Machine-learning estimates for possibly hypothetical materials (not simulated directly):

In-Zn-Al compound In4Zn7Al10 [P-3, No. 147], (0001) slab; an ML model of the study of adsorption in HSE06 (starting from r²SCAN's structures); adsorption energy E_ads of OH calculated with the HSE06 hybrid functional 0.03 eV